In0.625Ga0.375As0.125P0.875/GaAs on InP(001) by ML-HSE06 + spin-orbit coupling (remark: this method failed a lab check) -> conduction band offset of GaAs with respect to In0.625Ga0.375As0.125P0.875 -0.13 eV
In in I4/mmm, dilute Al solute by ML-r²SCAN -> solution energy referenced to the solute's elemental chemical potential 0.55 eV
InS in C2/m, no. 12 by ML-HSE06 -> estimated energy gap 2.00 eV
Ag2InAlTe4 in I-4, no. 82, Zn dopant on an In site (ZnIn) by ML-DD-RSH-CAM (remark: further charges may be stable) -> (+/0) level relative to the valence band maximum 0.01 eV
PdPt2Zn3 in P4/mmm, no. 123 by ML-r²SCAN -> electron-phonon resistivity at 300 K 4.40 μΩ cm
K on Ge(111) by ML-r²SCAN -> interfacial energy -0.02 J/m²
Mo3Ru5 in Cmmm, no. 65 by ML-r²SCAN -> formation energy 0.03 eV atom⁻¹
melt-quenched amorphous Sr0.75Si0.25O0.85N0.27 by an ML model of a learned potential -> specific mass 4.12 g/cm^3
MgNi(TeO3)2 in C2/c by ML-r2SCAN+U -> effective mass of holes 3.5 mₑ
Ba0.5Ca0.5TiO3/LaGaO3 interface, coherently strained to (001)-oriented CaHfO3 by an ML model of a dielectric-dependent hybrid + spin-orbit coupling (remark: this method failed a lab check) -> valence band offset of Ba0.5Ca0.5TiO3 with respect to LaGaO3 0.30 eV
P-4m2 Ga2AsP(100) [zincblende (110)] on Fd-3m LaRh2(111) by ML-r2SCAN+rVV10 (remark: this method failed a lab check) -> ideal work of separation (W_sep) 2.22 J/m²
melt-quenched amorphous Ge23Te15Se62 (at.%) by an ML model of a learned potential -> specific mass 4.23 g/cm^3